Estimated by a model fitted to DFT

Within ML-predicted r2SCAN+rVV10, rutile IrO2(101) with a hexagonal Ti2GaC(0001) overlayer is found to have a work of separation of 6.45 J/m².
P63/mcm Nb5N6(10-10) on P21/c Pd7Se2(10-1) was studied in ML-predicted r2SCAN+rVV10, where its work of separation equals 3.13 J/m².
tetragonal Ta2Ni(211) with a cubic ScSe(100) overlayer was studied in ML-predicted r2SCAN+rVV10, where its work of separation equals 2.26 J/m².
Within ML-predicted r2SCAN+rVV10, ilmenite-type CaSnO3(10-14) with a tetragonal Cr5B3(001) overlayer (remark: this method failed a lab check: work of separation) is found to have a work of separation of 2.7 J/m².
tetragonal Sn(100) with an α-MoGe2(001) overlayer was studied in ML-predicted r2SCAN+rVV10, where its work of separation equals 2.19 J/m².
rhombohedral KLaTe2(10-14) with a cubic BAs(100) overlayer was studied in ML-predicted r2SCAN+rVV10, where its work of separation equals 0.79 J/m².
monoclinic TaS3(10-1) with a tetragonal TaMoN(001) overlayer was studied in ML-predicted r2SCAN+rVV10, where its work of separation equals 0.92 J/m².
orthorhombic NiGe(101) with a hexagonal Ti(10-11) overlayer was studied in ML-predicted r2SCAN+rVV10, where its work of separation equals 4.28 J/m².
fluorite CaF2(111) with an orthorhombic TlI(010) overlayer was studied in ML-predicted r2SCAN+rVV10, where its work of separation equals 0.26 J/m².
Within ML-predicted r2SCAN+rVV10, Pnma Fe3C(010) on Pnma Cr3C(001) is found to have a work of separation of 5.29 J/m².
Within ML-predicted r2SCAN+rVV10, the Cu3Au(111)–Si-terminated 312 MAX-structured Ti3SiC2(0001) interface (remark: this method has passed no lab check, and failed one on pairs that react) is found to have a work of separation of 2.96 J/m².
Within ML-predicted r2SCAN+rVV10, rocksaline MgMoN2(10-10) with a kagome CoSn(0001) overlayer (remark: this method failed a lab check: work of separation) is found to have a work of separation of 1.96 J/m².
orthorhombic Cu2SnTe3(010) with a hexagonal Zr(10-11) overlayer was studied in ML-predicted r2SCAN+rVV10, where its work of separation equals 2.39 J/m².
Fm-3m ThN(111) on C2/c ZrMo2O8(20-1) was studied in ML-predicted r2SCAN+rVV10 (remark: this method failed a lab check: work of separation), where its work of separation equals 4.36 J/m².
rhombohedral Tl2O(0001) with an orthorhombic FeAl3Si2(110) overlayer was studied in ML-predicted r2SCAN+rVV10 (remark: this method failed a lab check: work of separation), where its work of separation equals 0.52 J/m².
Pnma Fe3C(010) on Pbcn Mo2C(010) was studied in ML-predicted r2SCAN+rVV10, where its work of separation equals 5.2 J/m².